Estimates, from a fitted model

ML-estimated band gap [eV]
Be3Bi2: 0.22
K3Al3Zn2S8: 4.11
Rb2VAgTe4: 0.86
Zn2WSeO7: 4.37
K4Hf3O14: 4.87
K2Dy2Ge3O10: 4.81
LaBe3P3 (P63/mmc): 0.44
CsO6Ti0.29W1.71: 3.31
Cs0.02Rb0.98BiSeS: 1.13
ZrS0.73Se1.27: 1.33
In2NiPbS5: 1.13
Rb2Hg3S4: 2.64
V0.5Cr0.5I2: 2.16
CuI2: 1.48
CsGaS2.3Te0.7: 2.51
AgNbS2O7: 3.01
Al0.89In0.11N: 4.88
SnIn6Te10 (P3_221): 0.99
Ba2Zr3CdTeO12: 3.97
Pb3SI3Cl: 2.18
Li2ReCl6: 2.12
Ca2Si0.97Ge0.03O4 (P2_1/c): 6.71
ZnF1.85Ta0.15: 3.75
Ga0.68In0.32As0.5Sb0.5 (F-43m): 0.52